Q: What does ML-r2SCAN on a learned potential's paths give for vacancy-mediated Al self-diffusion in Sc3Al12ZnPd8 in P6/mmm (path: the easiest)?
A: The diffusion energy barrier is 0.9 eV.

Q: What does ML-r2SCAN on a learned potential's paths give for vacancy-mediated O self-diffusion in Ca24Ru5MoO36 in P-3 (path: the easiest)?
A: The diffusion energy barrier is 1.6 eV.

Q: What does ML-r2SCAN on a learned potential's paths give for Pd diffusing interstitially in ThPdSi in Pnma (path: the easiest)?
A: The diffusion energy barrier is 0.6 eV.

Q: What does ML-r2SCAN on a learned potential's paths give for vacancy-mediated Ca self-diffusion in Ca6Y7O16 in I-43d (path: the easiest)?
A: The diffusion energy barrier is 1.3 eV.

Task: estimate the ML-HSE06 on a learned potential's paths result for vacancy-mediated S self-diffusion in Sb2S3 in R-3m (ion charge: -2, path: the easiest).
Answer: diffusion energy barrier 0.6 eV

Q: What does ML-HSE06 on a learned potential's paths give for vacancy-mediated Gd self-diffusion in Gd2Te4O11 in C2/c (ion charge: 3, path: the easiest)?
A: The diffusion energy barrier is 2.3 eV.

Task: estimate the ML-HSE06 on a learned potential's paths result for In diffusing interstitially in InYP2 in P-4m2 (ion charge: 3, path: the easiest).
Answer: diffusion energy barrier 0.7 eV

Q: What does ML-HSE06 on a learned potential's paths give for F diffusing interstitially in SrNiF4 in Cmc21 (ion charge: -1, path: the easiest)?
A: The diffusion energy barrier is 0.1 eV.

Task: estimate the ML-HSE06 on a learned potential's paths result for vacancy-mediated Si self-diffusion in LaSiO3 in P21/c (ion charge: 2, path: the easiest).
Answer: diffusion energy barrier 1.9 eV

Task: estimate the ML-HSE06 on a learned potential's paths result for vacancy-mediated Te self-diffusion in Mg4Al10Te19 in P21/c (ion charge: -2, path: the easiest).
Answer: diffusion energy barrier 1.2 eV

Q: What does ML-r2SCAN+U on a learned potential's paths give for Na diffusing interstitially in NaVSi2O6 pyroxene (ion charge: 1, path: the easiest)?
A: The diffusion energy barrier is 0.6 eV.

Q: What does ML-HSE06 on a learned potential's paths give for Sc migration by the vacancy mechanism in TlScW2O8 in C2/c (charge: 3, path: the easiest)?
A: The diffusion energy barrier is 2.3 eV.